amorphous CoNiZr (atomic ratio Co:Ni:Zr = 52:35:13)
functional: ML-DFT-r2SCAN
remark: a learned potential made the glass
mass density: 8.58 g/cm³

amorphous Zn$_{27.1}$Sn$_{15.3}$O$_{57.6}$
functional: ML-r2SCAN+rVV10
remark: a learned potential made the glass
ΔE$_f$: -1.65 eV per atom

V$_2$Ga$_5$/Si(001) stack, with segregated Ge
functional: ML-DFT-r2SCAN
interfacial energy: 1.12 J m⁻²

Al(001)/Ti-terminated Ti$_2$SC(0001) stack
functional: ML-r2SCAN+rVV10
remark: this method failed a lab check
work of separation: 3.85 J m⁻²

MgTe2 (space group Pnnm), Te on Mg's site, in the growth that favours it most
functional: ML-r2SCAN+rVV10 with HSE06 band edges
remark: further charges may be stable
energy of defect formation with the Fermi level at the gap centre: 1.27 eV

largely disordered Rh$_3$Y/amorphous HfO$_2$ gate stack
functional: ML-DFT-r2SCAN
remark: a learned potential made the glass
rigid work of separation: 3.54 J m⁻²

MgBe3NOF9 (space group P3c1), N vacancy
functional: ML-DD-RSH-CAM
remark: further charges may be stable
(0/1−) acceptor level above the valence band: 5.57 eV

amorphous Y45Si28Al27 oxide
functional: ML-DFT-r2SCAN
remark: a learned potential made the glass
formation energy E$_f$: -3.39 eV per atom

amorphous SiO2/HfO2 with an oxide layer of 50% Ba and 50% Tm
functional: ML-DFT-r2SCAN
remark: a learned potential made the glass; this method failed a lab check; the HfO2 is largely crystalline
change in threshold voltage: -0.888 V

amorphous Te66Si24Ta10 oxynitride with 25% N
functional: ML-r2SCAN+rVV10
remark: a learned potential made the glass
ΔE$_f$: -1.50 eV per atom

BeZn3Sn4P2N6 (space group I-42d), P on Be's site
functional: ML-DD-RSH-CAM
remark: further charges may be stable
(1+/0) donor level above the valence band: 1.51 eV

ZrZn (space group Pnma), (301) surface
functional: ML-DFT-r2SCAN
electron work function: 3.92 eV